Rough figures, taken from calculations and perturbed at random

hafnium zirconate in Pc, monoclinic, Sc_Hf-Ga_Hf pair, alloy in an ordered configuration; approximate HSE06 (remark: the host may rearrange around Ga_Hf–Sc_Hf(0)); trap depth Ec − Et (−2/0): 4.73 eV